Surrogate-model predictions

Formula, Theory, Remark, Work of separation [J/m²]
P63/mmc Tc(0001) on P-3m1 PtTe2(0001), estimated r²SCAN+rVV10, -, 2
Fm-3m NbN(100) on R-3m Bi2Te2S(0001), estimated r²SCAN+rVV10, this method failed a lab check: work of separation, 0.8